Estimates from a network trained on simulations for materials that may not exist

Na2MgIrF8 (space group P2/m)
functional: ML-HSE06 hybrid DFT
estimated bandgap energy: 2.17 eV

monoclinic AgSbSe₃Sr (space group P2₁/m)
functional: ML-HSE06 hybrid DFT
estimated bandgap energy: 1.34 eV

triclinic AgAlCrCu₂F₁₄ (space group P1)
functional: ML-HSE06 hybrid DFT
estimated bandgap energy: 1.84 eV

NaPbLaO4 (space group P4122)
functional: ML-HSE06 hybrid DFT
estimated bandgap energy: 3.05 eV

orthorhombic C₃HgPt₃ (space group Fmmm)
functional: ML-HSE06 hybrid DFT
estimated bandgap energy: 0.00 eV

triclinic InLaN₄W (space group P-1)
functional: ML-HSE06 with spin-orbit coupling
estimated bandgap energy: 3.05 eV

La2CuScS5 (space group Cmc21)
functional: ML-G0W0 with spin-orbit coupling
estimated bandgap energy: 1.22 eV

rhombohedral BaCaO₁₆V₄Zr₂ (space group R-3m)
functional: ML-HSE06 hybrid DFT
estimated bandgap energy: 4.53 eV

triclinic O₈Sb₂Sr₂ (space group P-1)
functional: ML-HSE06 hybrid DFT
estimated bandgap energy: 4.05 eV

rhombohedral B₆FeO₁₂Ra₂ (space group R-3)
functional: ML-HSE06 hybrid DFT
estimated bandgap energy: 4.05 eV

tetragonal Cl₅ORb₂Ta (space group I4mm)
functional: ML-HSE06 hybrid DFT
estimated bandgap energy: 4.00 eV

monoclinic B₇Li₁₆MnO₃₂Pd₈ (space group C2)
functional: ML-HSE06 hybrid DFT
estimated bandgap energy: 1.87 eV